According to ML-r²SCAN+rVV10, La4Pd2ThTe8 in P21 has a hole eff. mass of 1.0 m_e. According to ML-r²SCAN+rVV10, Sr₂Mn₂GaBiAs₄Se₁₃ in Cmc2₁, orthorhombic has a hole eff. mass of 2.7 m_e. According to ML-r²SCAN, KCa₂Si₃O₈(OH) in P1̄, triclinic has a hole eff. mass of 10 m_e. At the ML-r²SCAN level, Al₂MoO₅ in C2/m, monoclinic shows a hole eff. mass of 4 m_e. At the ML-r²SCAN+U level, Sr2SnMoO6 in Cmme shows a hole eff. mass of 4 m_e. According to ML-r²SCAN+rVV10, Mg₂TaSb₃Br₂₄ in P1̄, triclinic has a hole eff. mass of 5 m_e. At the ML-r²SCAN level, SnAlSbO₆ in P3̄1c, trigonal shows a hole eff. mass of 3 m_e. At the ML-r²SCAN+rVV10 level, BeInF₅ in C2/m, monoclinic shows a hole eff. mass of 6 m_e. At the ML-r²SCAN level, K3Ac6Ta2NO18 in P21 shows a hole eff. mass of 9 m_e. At the ML-r²SCAN+U level, SrMn₂V₂O₈ in I4₁cd, tetragonal shows a hole eff. mass of 15 m_e. According to ML-r²SCAN+rVV10, C₁₂Cs₈Br₅IO in P1̄, triclinic has a hole eff. mass of 6 m_e. At the ML-r²SCAN level, KInH₂ in P1̄, triclinic shows a hole eff. mass of 0.6 m_e. At the ML-r²SCAN+rVV10 level, Na2Cu2Si3Pd6Se14 in I4/m shows a hole eff. mass of 2.0 m_e. According to ML-r²SCAN+rVV10, Ce₆TiPb₂I₉O₇ in Cm, monoclinic has a hole eff. mass of 36 m_e. According to ML-r²SCAN+rVV10, Mg₄Te₃SeO₁₂ in P1, triclinic has a hole eff. mass of 5 m_e. At the ML-r²SCAN+rVV10 level, RbYSnCl₆ in P312, trigonal shows a hole eff. mass of 11 m_e.